Surrogate-model predictions

Ra (110) grown on ZrNi3 (10-11) by surrogate r2SCAN+rVV10 → ideal work of separation 2.1 J/m^2
BaNiO3 (11-20) grown on SnSe (010) (Cmcm) by surrogate r2SCAN+rVV10 → ideal work of separation 0.8 J/m^2
Fm-3m ScSb(100) on P-3m1 Pr2O2Se(0001) by surrogate r2SCAN+rVV10 (remark: this method failed a lab check: work of separation) → ideal work of separation 0.9 J/m^2
Ba(110) on Na2O(110) (antifluorite structure) by surrogate r2SCAN+rVV10 (remark: this method failed a lab check: a work of adhesion's change between two substrates) → ideal work of separation 0.8 J/m^2
TaAs (101) grown on NaBr (100) by surrogate r2SCAN+rVV10 (remark: this method failed a lab check: work of separation) → ideal work of separation 0.3 J/m^2
Pnnm Pd2B(101) on I-42d ZnGeP2(100) by surrogate r2SCAN+rVV10 (remark: this method failed a lab check: work of separation) → ideal work of separation 2.1 J/m^2
Fd-3m YPt2(111) on P63/mmc Be(0001) by surrogate r2SCAN+rVV10 → ideal work of separation 3.6 J/m^2
TiGa3 (001) grown on Al (100) by surrogate r2SCAN+rVV10 → ideal work of separation 2.8 J/m^2
P4/nmm LaSF(001) on P212121 KAs(001) by surrogate r2SCAN+rVV10 → ideal work of separation 0.4 J/m^2
Pnma NiGe(011) on Fm-3m Al(111) by surrogate r2SCAN+rVV10 → ideal work of separation 1.9 J/m^2
Pm-3m LuPd(111) on P4/mmm MnPt(110) by surrogate r2SCAN+rVV10 → ideal work of separation 3.3 J/m^2
BaTe (100) grown on TiS2 (0001) by surrogate r2SCAN+rVV10 → ideal work of separation 0.5 J/m^2